Estimated by a model fitted to DFT

[ML-r2SCAN+rVV10] Cu2GeTe3(121) [Imm2] with a Pd3Sn(111) [Pm-3m] overlayer: work of separation = 1.5 J/m²
[ML-r2SCAN+rVV10] Pm(0001) [P63/mmc] with a NbP(001) [I41md] overlayer: work of separation = 3.3 J/m²